Crystal & Space group & Case & Theory & Remark & Result \\
\hline
orthorhombic GaScO3 & Pna21, orthorhombic & Cl_O defect & ML-r2SCAN with HSE06 band edges & further charges may be stable & trap level Et − Ev (0/+) 5.19 eV \\
PtAg3 & C222 & - & ML-r2SCAN & - & intraband plasma frequency 6.45 eV \\
orthorhombic BaZn3O7 & Pmmn, orthorhombic & - & ML-r2SCAN+U & - & CBM effective mass 1.28 m₀ \\
rhombohedral VTi2Si6 & R-3m, rhombohedral & - & ML-r2SCAN+rVV10 & - & predicted band gap Eg 0.00 eV \\